Task: estimate the ML-r²SCAN+rVV10 with HSE06 band edges result for 4H SiC(10-10) with a monoclinic ZnWO4(111) overlayer.
Answer: valence band offset of the film with respect to the substrate -2.34 eV

Q: What does an ML model of a dielectric-dependent hybrid with spin–orbit coupling give for a PbTiO3/CaTiO3 heterostructure, coherently strained to (001)-oriented K0.5Ag0.5TaO3 (remark: this method failed a lab check)?
A: The valence band offset of the first layer with respect to the second layer is 1.07 eV.